Surrogate-model predictions

According to estimated r2SCAN+rVV10, Pm-3m NdZn(111)/Fm-3m PbSe(111) (remark: this method failed a lab check: work of separation) has an interfacial work of separation of 2 J/m².

According to estimated r2SCAN+rVV10, Pnma NaMgF3(101)/Pm-3m TlCl(100) has an interfacial work of separation of 0.3 J/m².

According to estimated r2SCAN+rVV10, I4/m Zr5Te4(110)/R-3m RbNdS2(10-14) (remark: this method failed a lab check: work of separation) has an interfacial work of separation of 0.5 J/m².

According to estimated r2SCAN+rVV10, Im-3m Fe(110)/Pmc21 AlInN2(100) [wurtzite (11-20)] (remark: this method failed a lab check: work of separation) has an interfacial work of separation of 2.3 J/m².